Approximate values from a learned model for possibly hypothetical materials (not first-principles results).

crystal & space group & system & method & remark & result \\
\hline
dirubidium hexafluoromanganate (Rb$_2$MnF$_6$) & Cmc2$_1$, #36 & - & ML-r2SCAN+U and HSE06 & - & optical dielectric constant 2.19 \\
Pd$_{14}$SnNi$_2$FeCa & Imm2, #44 & (010) surface & ML-r2SCAN & - & adsorption energy of H$_2$O calculated with the r²SCAN functional -0.74 eV \\
1L WS$_2$–a-Ga$_{0.8}$Zr$_{0.2}$O$_{1.16}$N$_{0.29}$ interface & - & - & ML-r2SCAN with hybrid band edges & a learned potential made the glass; this method failed a lab check & conduction-edge offset (Ga$_{0.8}$Zr$_{0.2}$O$_{1.16}$N$_{0.29}$ minus WS$_2$) 0.32 eV \\
AcBi5 & P6/mmm & (21-32) surface & ML-PBEsol & - & work function Φ 3.87 eV \\
TiPdGe on AlN(0001) & - & - & ML-r2SCAN & - & interfacial energy 1.85 J/m² \\
V$_6$C$_5$(0001) deposited on WSe$_2$(0001) & - & - & ML-r2SCAN+rVV10 & this method failed a lab check & work of separation per unit area 0.77 J/m² \\
Zr$_2$CdAg$_4$OF$_{12}$ & C2/m, #12 & - & ML-HSE06 & - & predicted band gap 3.75 eV \\
Ga$_2$LaRb$_3$O$_6$ & P$\bar{3}$m1, #164 & (0001) surface & ML-r2SCAN & - & ionisation energy 3.41 eV \\